Li3Ba2VN4 (C2/c); ML-r²SCAN; highest LO phonon frequency at Γ: 841 1/cm
Ba6Hf4BiSbO18 (P2_1/m); ML-r²SCAN; highest LO phonon frequency at Γ: 784 1/cm
ZnSi3ON4 (C2/m); ML-r²SCAN; highest LO phonon frequency at Γ: 1195 1/cm
Ba3GaSb3 (Cmce); ML-r²SCAN+rVV10; highest LO phonon frequency at Γ: 197 1/cm
CaAl2O4 (Pbcm); ML-r²SCAN+U; highest LO phonon frequency at Γ: 897 1/cm
NaZnGeO3(OH) (P2_12_12_1); ML-r²SCAN; highest LO phonon frequency at Γ: 2892 1/cm
Sr2Pt3O8 (R-3m); ML-r²SCAN; highest LO phonon frequency at Γ: 633 1/cm
BaMn2Sb2 (I4/mmm); ML-r²SCAN; highest LO phonon frequency at Γ: 209 1/cm
Cs2TiSe4 (C2/m); ML-r²SCAN+rVV10; highest LO phonon frequency at Γ: 392 1/cm
LiCu3BiSI5 (P3m1); ML-r²SCAN+rVV10; highest LO phonon frequency at Γ: 366 1/cm
Ba3InAs3 (Pnma); ML-r²SCAN+rVV10; highest LO phonon frequency at Γ: 200 1/cm
ordered FeSe0.5S1.5 (Pm); ML-r²SCAN; highest LO phonon frequency at Γ: 452 1/cm
CaMg2TeO6 (R3); ML-r²SCAN; highest LO phonon frequency at Γ: 750 1/cm
Ra3Ga6Ge10Bi4O38 (P21/c); ML-r²SCAN; highest LO phonon frequency at Γ: 909 1/cm
ScInCO (R-3m); ML-r²SCAN; highest LO phonon frequency at Γ: 724 1/cm
Bi2CdTiO6 (Cm); ML-r²SCAN; highest LO phonon frequency at Γ: 756 1/cm
SrMgTi2Ga4N8 (R-3m); ML-r²SCAN; highest LO phonon frequency at Γ: 808 1/cm
KSc3Si5HO14 (P2/c); ML-r²SCAN+U; highest LO phonon frequency at Γ: 1963 1/cm
Mg2TiVO6 (P1); ML-r²SCAN+U; highest LO phonon frequency at Γ: 812 1/cm
BiCuF6 (C2/m); ML-r²SCAN+U; highest LO phonon frequency at Γ: 582 1/cm
Cs4RbLiGa2F12 (R-3m); ML-r²SCAN; highest LO phonon frequency at Γ: 563 1/cm
In3AsS3 (Pmn21); ML-r²SCAN+rVV10; highest LO phonon frequency at Γ: 350 1/cm
Be2SeTe (Pm); ML-r²SCAN+rVV10; highest LO phonon frequency at Γ: 579 1/cm
Rb6OI4 (R-3c); ML-r²SCAN+rVV10; highest LO phonon frequency at Γ: 281 1/cm